Estimated by a model fitted to DFT

| Compound | Space group | Case | Functional | Result |
|---|---|---|---|---|
| SiC | P63mc | In migration by the interstitial mechanism, 4H, charge +3 | surrogate r2SCAN meta-GGA | migration barrier 2.19 eV |
| hexagonal La2O3 | P-3m1 | vacancy of O next to interstitial C | surrogate HSE06 hybrid DFT | E$_{bind}$ (positive if bound) for V$_\text{O}^{2+}$ + C$_\text{i}^{2-}$ → (V$_\text{O}$-C$_\text{i}$)$^{0}$ 2.33 eV |